Surrogate-model predictions

TaNi3(001) [Pmmn]/ZnSiN2(100) [Pna21] was studied in ML-predicted r²SCAN+rVV10 (remark: this method failed a lab check: work of separation), where its work of separation equals 2.81 J/m².